Machine-learning estimates, not calculations

When the In_C–V_C complex, q = -1 in SiC in P63mc (4H) is calculated with estimated r2SCAN, the activation energy for migration is 5.02 eV.
We ran ML-estimated r2SCAN on the -2 state of mobile interstitial Ge in AlAs in F-43m (zinc-blende) and found that its diffusion barrier is 1.17 eV.